{"formula": "WMoTi8Zr2O26", "sg": "#105", "xc": "ML-r²SCAN+rVV10", "effective mass of holes [m_0]": 2.03}
{"formula": "Zn", "sg": "I4/mmm", "case": "dilute Mg solute", "xc": "ML-DFT (r2SCAN)", "heat of solution with respect to the pure elemental solute [eV]": 0.03}
{"formula": "amorphous Al0.9Y0.1O1.5 on Ge", "xc": "ML-r²SCAN with hybrid band edges", "remark": "a learned potential made the glass; this method failed a lab check", "Ec(Al0.9Y0.1O1.5) - Ec(Ge) [eV]": 2.78}
{"formula": "MgFe2Se3 (130) surface", "sg": "#44", "xc": "ML-r²SCAN+rVV10", "specific surface energy [J/m^2]": 0.62}
{"formula": "In0.1875Al0.6875Ga0.125N/Al0.75Ga0.25N heterostructure, (0001) orientation, at the in-plane lattice constant of GaN", "xc": "ML-HSE06 with spin–orbit coupling", "remark": "this method failed a lab check", "Ec(Al0.75Ga0.25N) - Ec(In0.1875Al0.6875Ga0.125N) [eV]": 0.71}
{"formula": "monolayer PtSe2 on TiN(110)", "xc": "ML-r²SCAN+rVV10", "rigid work of separation [J/m^2]": 1.72}
{"formula": "Ga2In2Al2TeO12", "sg": "#2", "xc": "ML-r²SCAN+rVV10", "compression modulus [GPa]": 190}
{"formula": "Zn3AuPdNiZr3", "sg": "#174", "xc": "ML-DFT (r2SCAN)", "shear modulus μ [GPa]": 53}
{"formula": "Fe2Se3 (ferric selenide)", "sg": "#36", "case": "(010) face", "xc": "ML-r²SCAN+U", "VBM depth below vacuum [eV]": 5.90}
{"formula": "a-HfO2 with a crystalline Ti3HfN4 overlayer", "xc": "ML-DFT (r2SCAN)", "remark": "a learned potential made the glass; this method failed a lab check", "effective metal work function [eV]": 3.61}
{"formula": "BiSr2", "sg": "#139", "xc": "ML-DFT-PBEsol", "estimated electronic band gap [eV]": 0.00}
{"formula": "amorphous H39Zr34N27 at 2.353 g/cm³", "xc": "ML-r²SCAN+rVV10", "remark": "a learned potential made the glass", "elastic modulus (E) [GPa]": 163}